Estimated by a model fitted to DFT

{"formula": "ferroelectric orthorhombic HfO₂", "case": "W_{Hf}-Mnᵢ complex", "xc": "estimated HSE06", "binding energy (positive if they attract) (W_Hf(-2) + Mn_i(-1) → W_Hf–Mn_i(-3)) [eV]": 1.03}
{"formula": "BN", "sg": "F4̄3m, #216", "case": "Ga_{B}-O_{N} complex", "xc": "ML-estimated HSE06", "binding energy (positive if they attract) (Ga_B(0) + O_N(0) → Ga_B–O_N(0)) [eV]": 1.76}
{"formula": "hexagonal GaN", "case": "Sn_{Ga}-Nᵢ complex", "xc": "ML-HSE06", "binding energy (positive if they attract) (between neutral defects) [eV]": 1.28}
{"formula": "anatase TiO₂", "sg": "I4₁/amd, #141", "case": "Ca_{Ti}-Ca_{Ti} complex", "xc": "ML-estimated HSE06", "binding energy (positive if they attract) (between neutral defects) [eV]": 0.57}
{"formula": "Si-I", "case": "Ga_{Si}-Nᵢ complex", "xc": "estimated HSE06", "binding energy (positive if they attract) (Ga_Si(-1) + N_i(+1) → Ga_Si–N_i(0)) [eV]": 0.93}
{"formula": "C", "sg": "Fd-3m", "case": "Mg on C's site next to interstitial Ni", "xc": "ML-estimated HSE06", "binding energy (positive if they attract) (Fermi level at the valence band's top) [eV]": 2.5}
{"formula": "alpha-Al2O3", "sg": "R-3c", "case": "Li on Al's site next to interstitial Ni", "xc": "surrogate HSE06", "binding energy (positive if they attract) (Li_Al(-2) + Ni_i(0) → Li_Al–Ni_i(-2)) [eV]": 0.51}
{"formula": "β-Ga2O3", "sg": "C2/m", "case": "Ca on Ga's site next to Si on Ga's site", "xc": "ML-estimated HSE06", "binding energy (positive if they attract) (between neutral defects) [eV]": 3.98}
{"formula": "zinc-blende GaP", "sg": "F4̄3m, #216", "case": "La_{Ga}-Te_{P} complex", "xc": "surrogate HSE06", "binding energy (positive if they attract) (La_Ga(0) + Te_P(+1) → La_Ga–Te_P(+1)) [eV]": -0.02}
{"formula": "alpha-quartz SiO₂", "sg": "P3₂21, #154", "case": "Be_{Si}-Cuᵢ complex", "xc": "ML-estimated HSE06", "binding energy (positive if they attract) (Be_Si(-2) + Cu_i(+1) → Be_Si–Cu_i(-1)) [eV]": 3.26}
{"formula": "4H-SiC", "case": "Bi_{Si}-O_{C} complex", "xc": "estimated HSE06", "binding energy (positive if they attract) (Bi_Si(+1) + O_C(+2) → Bi_Si–O_C(+3)) [eV]": -0.92}
{"formula": "wurtzite BeO", "sg": "P6₃mc, #186", "case": "Y_{Be}-v_{O} complex", "xc": "ML-predicted HSE06", "binding energy (positive if they attract) (Fermi level at the valence band's top) [eV]": 0.27}
{"formula": "zinc-blende Si₀.₅Ge₀.₅", "sg": "F4̄3m, #216", "case": "Feᵢ-Kᵢ complex, modeled as an ordered alloy", "xc": "ML-predicted HSE06", "binding energy (positive if they attract) (Fermi level at the conduction band's bottom) [eV]": 0.19}
{"formula": "cubic Y₂O₃", "case": "Fe_{Y}-Zn_{Y} complex", "xc": "estimated HSE06", "binding energy (positive if they attract) (Fe_Y(+1) + Zn_Y(0) → Fe_Y–Zn_Y(+1)) [eV]": 0.68}
{"formula": "B3 AlAs", "case": "v_{As}-Kᵢ complex", "xc": "ML-HSE06", "binding energy (positive if they attract) (between neutral defects) [eV]": 1.97}
{"formula": "ceria (CeO₂)", "case": "Cd_{Ce}-Si_{Ce} complex", "xc": "surrogate HSE06", "binding energy (positive if they attract) (Cd_Ce(0) + Si_Ce(0) → Cd_Ce–Si_Ce(0)) [eV]": 0.81}